orthorhombic Pt3Pd5 (space group Cmmm, #65) | ML-r2SCAN | shear modulus: 60 GPa
tetragonal Sr3Ti2VN6 (space group P4/nmm, #129) | ML-r2SCAN | shear modulus: 52 GPa
tetragonal LaNiPO (space group P4/nmm, #129) | ML-r2SCAN | shear modulus: 50 GPa
monoclinic KGe (potassium germanide) (space group C2/c, #15) | ML-r2SCAN+rVV10 | shear modulus: 9.0 GPa